Estimated by a model fitted to DFT

Mg(0001) coating on Al2O3(11−20) (corundum structure) | surrogate r2SCAN+rVV10 (remark: this method failed a lab check: a work of adhesion's change between two substrates) | work of separation W_sep: 1.12 J/m^2
SrZnF4(001) covered by Ta(100) | surrogate r2SCAN+rVV10 (remark: this method failed a lab check: work of separation) | work of separation W_sep: 1.69 J/m^2
cubic GaN(110) covered by Ni2Ge(001) | surrogate r2SCAN+rVV10 (remark: this method failed a lab check: work of separation) | work of separation W_sep: 2.31 J/m^2
Rh2O3(100) covered by KZnF3(100) | surrogate r2SCAN+rVV10 | work of separation W_sep: 1.15 J/m^2
GaAs(110) covered by InS(100) | surrogate r2SCAN+rVV10 | work of separation W_sep: 0.78 J/m^2
GdTaO4(010) covered by GdNbO4(010) | surrogate r2SCAN+rVV10 | work of separation W_sep: 1.93 J/m^2
MoB2(10-14) covered by K(100) | surrogate r2SCAN+rVV10 | work of separation W_sep: 1.31 J/m^2
Ir3Si(001) covered by NbAs(103) | surrogate r2SCAN+rVV10 | work of separation W_sep: 3.55 J/m^2
P63/mmc Zn(0001) on P42/mnm MgH2(101) | surrogate r2SCAN+rVV10 (remark: this method failed a lab check: work of separation) | work of separation W_sep: 0.79 J/m^2
R-3m SrUO4(01-12) on I4/mmm Bi2O2Se(101) | surrogate r2SCAN+rVV10 | work of separation W_sep: 0.5 J/m^2
Zn(0001) covered by Zr2Ni(110) | surrogate r2SCAN+rVV10 | work of separation W_sep: 3.15 J/m^2
ScAlN2(010) [wurtzite (10-10)] covered by Nb3B4(001) | surrogate r2SCAN+rVV10 (remark: this method failed a lab check: work of separation) | work of separation W_sep: 2.52 J/m^2
orthorhombic BaTiO3(100) covered by trigonal La2O3(0001) | surrogate r2SCAN+rVV10 | work of separation W_sep: 1.58 J/m^2
Ag3AsSe3(11-20) covered by Hf3Al3C5(0001) | surrogate r2SCAN+rVV10 (remark: this method failed a lab check: work of separation) | work of separation W_sep: 1.9 J/m^2
YMg(111) covered by V3Ge(110) | surrogate r2SCAN+rVV10 | work of separation W_sep: 3.01 J/m^2
BeP2(110) covered by PtTe(0001) | surrogate r2SCAN+rVV10 (remark: this method failed a lab check: work of separation) | work of separation W_sep: 0.33 J/m^2
TiIr3(111) covered by Au(100) | surrogate r2SCAN+rVV10 | work of separation W_sep: 3.27 J/m^2
Pm-3m HoTl(100) on P6/mmm HfB2(11-20) | surrogate r2SCAN+rVV10 | work of separation W_sep: 3.62 J/m^2
Cu(100) covered by Hf3Te2(001) | surrogate r2SCAN+rVV10 | work of separation W_sep: 1.06 J/m^2
Cu3Al(021) covered by V(110) | surrogate r2SCAN+rVV10 | work of separation W_sep: 3.9 J/m^2
Ag2SeO4(111) covered by Ru2B3(10-12) | surrogate r2SCAN+rVV10 (remark: this method failed a lab check: work of separation) | work of separation W_sep: 1.93 J/m^2
Pm-3m TbHg(100) on Fm-3m AgBr(100) | surrogate r2SCAN+rVV10 (remark: this method failed a lab check: work of separation) | work of separation W_sep: 2.17 J/m^2
AlInN2(110) [wurtzite (10-10)] covered by Pd2Si(10-10) | surrogate r2SCAN+rVV10 (remark: this method failed a lab check: work of separation) | work of separation W_sep: 2.34 J/m^2
P3121 BiPO4(0001) on R-3m NaYS2(0001) | surrogate r2SCAN+rVV10 | work of separation W_sep: 0.94 J/m^2
Pm-3n V3Sb(111) on P63/mmc Ru(0001) | surrogate r2SCAN+rVV10 | work of separation W_sep: 5.17 J/m^2
TiAl(001) covered by Mo3Al2C(100) | surrogate r2SCAN+rVV10 | work of separation W_sep: 4.78 J/m^2
orthorhombic BaTiO3(010) covered by Zr3Te(110) | surrogate r2SCAN+rVV10 (remark: this method failed a lab check: work of separation) | work of separation W_sep: 2.41 J/m^2
TaC(100) covered by VTc(110) | surrogate r2SCAN+rVV10 | work of separation W_sep: 3.77 J/m^2
NbIr(110) covered by LaSn3(110) | surrogate r2SCAN+rVV10 | work of separation W_sep: 2.82 J/m^2
BaTiSi3O9(0001) covered by DyH2(111) | surrogate r2SCAN+rVV10 (remark: this method failed a lab check: work of separation) | work of separation W_sep: 1.84 J/m^2
RbDyO2(0001) covered by Co2FeAl(111) | surrogate r2SCAN+rVV10 (remark: this method failed a lab check: work of separation) | work of separation W_sep: 0.41 J/m^2
Nb2C(100) covered by ZrTe3(001) | surrogate r2SCAN+rVV10 | work of separation W_sep: 2.2 J/m^2